Estimated by a model fitted to DFT

formula & method & remark & W_sep [J m⁻²] \\
\hline
cubic Pd₃Sn(111) grown on cubic AgBr(100) & ML-r2SCAN+rVV10 & this method failed a lab check: work of separation & 1.1 \\
tetragonal ZrS(001) grown on cubic Nb₃Au(100) & ML-r2SCAN+rVV10 & - & 2.4 \\
cubic Pb(100) grown on orthorhombic Fe₃Al₂Si₄(001) & ML-r2SCAN+rVV10 & - & 1.8 \\
cubic TbHg(100) grown on cubic ThTe(110) & ML-r2SCAN+rVV10 & - & 2 \\
tetragonal NiF₂(100) grown on tetragonal PrOI(001) & ML-r2SCAN+rVV10 & - & 0.2 \\
F-43m CuBr(110) on Fm-3m NaBr(100) & ML-r2SCAN+rVV10 & - & 0.2 \\
Na(110)/N-terminated Ta₂N(0001) stack & ML-r2SCAN+rVV10 & this method has passed no lab check, and failed one on pairs that react & 1.4 \\
Pbcn W2C(010) on Pnma TcP3(100) & ML-r2SCAN+rVV10 & this method failed a lab check: work of separation & 3.7 \\